Estimates for ideal, clean interfaces

[ML-predicted r²SCAN+rVV10] cubic LaNi2(100)/cubic SrTe(100) interface (remark: this method failed a lab check: work of separation): work of separation = 0.94 J/m^2
[ML-predicted r²SCAN+rVV10] tetragonal BiOI(001)/orthorhombic PdSe2(001) interface: work of separation = 0.32 J/m^2